Estimates, from a fitted model

Columns: ML-estimated bulk modulus [GPa]; ML-estimated volume per atom [Å³]; ML-estimated Debye temperature [K]; ML-estimated formation enthalpy [eV/atom]
Ba(YSi)₂: 51 28.2 290 -0.69
KIBr4: 10.6 36.0 110 -0.81
BaCaO₂: 90 17.48 390 -3.05
YIrIn₅: 84 22.6 250 -0.47
Ti3Zn3Bi2Pd: 94 18.23 230 -0.36
NH₄P₄O₆Cl: 18.0 13.08 290 -1.40
Gd₂Al₃Au: 85 20.8 300 -0.69
S₇Y₂Zr₂: 78 21.6 340 -2.07
YV₆: 119 16.09 330 0.03
NbAlNi: 180 14.59 390 -0.46
InSn₀.₀₁Sb₀.₉₉: 47.0 34.2 200 -0.14
Na₂CrO₃: 60 12.63 430 -2.04
Tm₁₂S: 51 29.0 190 -0.38
Ba(MnP3)4: 99 16.02 540 -0.50
CeNa₂PS₂O₇: 52 14.01 400 -2.38
Sc₈Si₃Ni₆C₁₃: 168 11.38 560 -0.52